To the reader: each result here is what a machine-learned model estimates the named functional would give, not a calculation or measurement. Some random noise has been added.

In surrogate r2SCAN+rVV10, the relaxed film-substrate work of separation associated with BeAl2O4(100) (olivine type) coated with Pd(111), with chlorine impurities at 9.7e14 cm⁻² at the boundary (remark: this method failed a lab check: a work of adhesion's change between two substrates) is about 0.99 J/m2.
Surrogate r2SCAN relaxed work of adhesion for the Al(111)-on-Hf-terminated HfB2(0001) (aluminium diboride type) interface carrying 3.4 atoms of chromium per square nanometre (remark: not checked against measurements): about 3.4 J/m2.
Result for the Pt(111)/In2O3(11-20) (corundum structure) interface after the addition of a sheet density of 1.2e15 chlorine atoms per cm² (remark: this method failed a lab check: a work of adhesion's change between two substrates), surrogate r2SCAN+rVV10 level, relaxed work of separation (impurity left on the energetically preferred surface): 0.76 J/m2.
For the In(101)/TiSi-terminated Ti5Si3(10-11) (Mn5Si3 type) boundary decorated with boron at an areal density of 8.2 nm^-2 (remark: this method has passed no lab check, and failed one on pairs that react), the surrogate r2SCAN+rVV10 relaxed work of separation (impurity left on the energetically preferred surface) is about 1.5 J/m2.
The surrogate r2SCAN+rVV10 data give the relaxed interfacial work of separation for the Tl(0001)/OsB2(110) (ruthenium diboride type) boundary decorated with 1.2e15 atoms/cm² of nitrogen (remark: this method has passed no lab check, and failed one on pairs that react) as 0.88 J/m2.
Going by surrogate r2SCAN, the work of separation (relaxed separated slabs minus the joined interface, per unit area, with the impurity on its preferred side) for a layer of Al3Sc(111) on a substrate of IrO2(110) (rutile type) with phosphorus at a coverage of 1 ML sandwiched between them (remark: not checked against measurements) should be 1.6 J/m2.
Our surrogate r2SCAN+rVV10 estimate of the relaxed interfacial work of separation for a film of Nb(110) on Ta2C(0001) (anti-CdI2 type) with an amount of fluorine equivalent to 1/4 ML at the interface (remark: this method has passed no lab check, and failed one on pairs that react) is 4.02 J/m2.
We report the surrogate r2SCAN relaxed adhesion energy (work per area to split the interface, minimized over which surface keeps the impurity) for the Al3Sc(111)/VSi-terminated V3Si(001) (A15 type) boundary decorated with 6.9e14 magnesium atoms per square centimetre (remark: not checked against measurements) as 1.4 J/m2.
Estimated relaxed separation energy per unit area for Sn(100) in contact with YB6(111) (calcium hexaboride type) across an interface containing 2.6e14 nitrogen atoms per square centimetre (remark: this method has passed no lab check, and failed one on pairs that react) (surrogate r2SCAN+rVV10): 1.0 J/m2.
Density functional theory with surrogate r2SCAN puts the interfacial work of separation (both surfaces relaxed, impurity retained by the one that binds it more strongly) for Sb(0001) on PdCoO2(01-12) (delafossite type) with boron at an areal density of 8.3 nm^-2 where the two meet (remark: not checked against measurements) at 0.24 J/m2.
Our surrogate r2SCAN estimate of the work of separation (relaxed, with the impurity staying on whichever surface gives the lower energy) for Ag(001) on Ti-terminated Ti5Si3(0001) (Mn5Si3 type) with 8.4 nitrogen atoms per square nanometre trapped beneath the film (remark: not checked against measurements) is 0.87 J/m2.
Applied to Y-terminated YB2(11-21) (aluminium diboride type) coated with NiAl(110), with 9.1 atoms/nm² of zirconium at the boundary (remark: not checked against measurements), surrogate r2SCAN gives the relaxed work of separation (cost per unit area of detaching the film, with the impurity on the more favourable face) as 2.8 J/m2.
The table lists the surrogate r2SCAN interfacial work of separation for In(101) on BaF2(111) (fluorite type) with aluminum at a dose of 6.1e14 cm^-2 trapped beneath the film (remark: not checked against measurements) as 0.5 J/m2.
